{"compound": "Ba9Sb4Ca2", "space_group": "P-3m1", "method": "ML-r2SCAN meta-GGA", "incompressibility [GPa]": 17}
{"compound": "tetragonal Er3N2Ni2RuZn2", "space_group": "P4/mmm, tetragonal", "method": "ML-r2SCAN meta-GGA", "incompressibility [GPa]": 145}
{"compound": "Bi6In7AlO21", "space_group": "P63/m", "method": "ML-r2SCAN+U", "incompressibility [GPa]": 98}
{"compound": "ScTi4Al2Cu5O16", "space_group": "P212121", "method": "ML-r2SCAN+U", "incompressibility [GPa]": 173}